Machine-learning estimates, not calculations

P42/nmc Nb4O5(201) on Fm-3m CaF2(111)
functional: surrogate r2SCAN+rVV10
remark: this method failed a lab check: work of separation
work of separation: 0.83 J/m²

cubic LaRh<sub>2</sub>(110)/tetragonal IrO<sub>2</sub>(100) interface
functional: surrogate r2SCAN+rVV10
work of separation: 4 J/m²

I-4 ZnAl2Te4(100) on I-42d AgAlSe2(101)
functional: surrogate r2SCAN+rVV10
work of separation: 0.54 J/m²

cubic PrMg(100)/cubic V(100) interface
functional: surrogate r2SCAN+rVV10
work of separation: 2.66 J/m²

cubic BaMoO<sub>3</sub>(100)/monoclinic ZrTe<sub>3</sub>(001) interface
functional: surrogate r2SCAN+rVV10
work of separation: 1.16 J/m²

interface between CoAl(110) and NbB(010) (CrB type)
functional: surrogate r2SCAN+rVV10
remark: this method has passed no lab check, and failed one on pairs that react
work of separation: 4.23 J/m²

I4/mmm WSi2(110) on P63/mmc Pt2B(0001)
functional: surrogate r2SCAN+rVV10
work of separation: 3.93 J/m²

hexagonal ThNi<sub>2</sub>(10-11)/tetragonal Zr<sub>3</sub>GeO<sub>8</sub>(001) interface
functional: surrogate r2SCAN+rVV10
remark: this method failed a lab check: work of separation
work of separation: 2.5 J/m²

cubic ScS(100)/cubic La<sub>2</sub>Sn<sub>2</sub>O<sub>7</sub>(100) interface
functional: surrogate r2SCAN+rVV10
remark: this method failed a lab check: work of separation
work of separation: 3.06 J/m²

tetragonal Si<sub>3</sub>Ge(110) [diamond structure (100)]/orthorhombic SrBi<sub>2</sub>Ta<sub>2</sub>O<sub>9</sub>(100) interface
functional: surrogate r2SCAN+rVV10
work of separation: 3.06 J/m²

cubic HfIr<sub>3</sub>(100)/hexagonal CuS(0001) interface
functional: surrogate r2SCAN+rVV10
work of separation: 3.25 J/m²

hexagonal Ta<sub>2</sub>AlC(0001)/orthorhombic Ni<sub>3</sub>B(011) interface
functional: surrogate r2SCAN+rVV10
work of separation: 5.46 J/m²

cubic VRh<sub>3</sub>(111)/cubic Nb(110) interface
functional: surrogate r2SCAN+rVV10
work of separation: 5.06 J/m²

cubic ZrMo<sub>2</sub>(100)/trigonal SrMg<sub>2</sub>As<sub>2</sub>(0001) interface
functional: surrogate r2SCAN+rVV10
remark: this method failed a lab check: work of separation
work of separation: 2.09 J/m²

cubic ZrW<sub>2</sub>(110)/hexagonal MgB<sub>2</sub>(10-11) interface
functional: surrogate r2SCAN+rVV10
work of separation: 4.09 J/m²

I4/mmm Y2BiO2(001) on P-6m2 ZrTe(10-10)
functional: surrogate r2SCAN+rVV10
work of separation: 2.24 J/m²

hexagonal Ti(0001)/hexagonal BaAg<sub>5</sub>(10-10) interface
functional: surrogate r2SCAN+rVV10
work of separation: 2.79 J/m²

orthorhombic ZrGe<sub>2</sub>(010)/hexagonal ThNi<sub>2</sub>(10-11) interface
functional: surrogate r2SCAN+rVV10
work of separation: 3.02 J/m²

hexagonal Zn(0001)/hexagonal ZrTe(10-11) interface
functional: surrogate r2SCAN+rVV10
work of separation: 1.81 J/m²

Pm-3m K3OI(110) on P2/c InNbO4(110)
functional: surrogate r2SCAN+rVV10
work of separation: 0.64 J/m²

cubic Na(100)/cubic NbIr<sub>3</sub>(110) interface
functional: surrogate r2SCAN+rVV10
work of separation: 2.01 J/m²

cubic LaSe(100)/tetragonal TaRu(110) interface
functional: surrogate r2SCAN+rVV10
work of separation: 2.34 J/m²

cubic Ir(111)/cubic Nb<sub>3</sub>Au(100) interface
functional: surrogate r2SCAN+rVV10
work of separation: 5.18 J/m²

Fm-3m PtSn2(110) on Pbam Ru5Si3(110)
functional: surrogate r2SCAN+rVV10
work of separation: 2.69 J/m²

SiO<sub>2</sub>(101) [P4<sub>1</sub>2<sub>1</sub>2]/cubic BN(111)B interface
functional: surrogate r2SCAN+rVV10
work of separation: 2.85 J/m²

tetragonal NbRu(111)/hexagonal BaAgP(0001) interface
functional: surrogate r2SCAN+rVV10
remark: this method failed a lab check: work of separation
work of separation: 2.04 J/m²

Fm-3m HfN(100) on P4/nmm ZrSiSe(001)
functional: surrogate r2SCAN+rVV10
work of separation: 1.32 J/m²

hexagonal SrPd<sub>5</sub>(0001)/cubic LaMg(100) interface
functional: surrogate r2SCAN+rVV10
work of separation: 4 J/m²

cubic LiH(100)/orthorhombic Bi<sub>2</sub>O<sub>2</sub>S(110) interface
functional: surrogate r2SCAN+rVV10
work of separation: 0.61 J/m²

hexagonal MoP(10-10)/rhombohedral Bi<sub>2</sub>Te<sub>3</sub>(0001) interface
functional: surrogate r2SCAN+rVV10
remark: this method failed a lab check: work of separation
work of separation: 0.53 J/m²

cubic RbI(110)/orthorhombic Si<sub>2</sub>N<sub>2</sub>O(110) interface
functional: surrogate r2SCAN+rVV10
work of separation: 0.47 J/m²

hexagonal WC(10-10)/tetragonal In(001) interface
functional: surrogate r2SCAN+rVV10
work of separation: 2.07 J/m²